crystal & space group & theory & remark & estimated energy gap [eV] \\
\hline
Pr$_4$SbTe$_3$ & I4/mmm & ML-r²SCAN+rVV10 & 4f levels left out & 0.00 \\
ScNiRuGa$_2$ & I$\bar{4}$m2 & ML-DFT (r2SCAN) & - & 0.00 \\
Mg$_3$Ti$_3$Ni$_2$Mo$_2$Ru$_2$ & P3m1 & ML-DFT (r2SCAN) & - & 0.00 \\
Sr$_{24}$ZrGe$_7$O$_{40}$ & Imm2 & ML-DFT (r2SCAN) & - & 3.36 \\
Zr$_6$AlFe$_8$Ni$_8$Ge & P3m1 & ML-DFT (r2SCAN) & - & 0.00 \\
KBa$_2$NbGa$_2$GeO$_{10}$ & F$\bar{4}$3m & ML-r²SCANh & - & 4.38 \\
YIn$_4$Si$_{12}$C$_2$ & P$\bar{3}$m1 & ML-DFT (r2SCAN) & - & 0.00 \\
La$_2$Pt$_4$Ge$_3$P & Pm & ML-DFT (r2SCAN) & - & 0.00 \\